# Machine-learning estimates for known or invented materials (not calculations)

Calculations on the (20-1) surface of CdTiSiO5 in C2/c with ML-r2SCAN+U yield an ionization potential of 7.31 eV.
With ML-r2SCAN+rVV10, we obtain for the (010) face of Nb2MgCl2O2F14 in P-1 an ionization potential of 9.08 eV.
With ML-r2SCAN+rVV10, we obtain for the (110) face of BaSiAs2 in I-42d an ionization potential of 3.91 eV.
With ML-r2SCAN+U, we obtain for the (010) face of Ni2VO7P in Cm an ionization potential of 7.13 eV.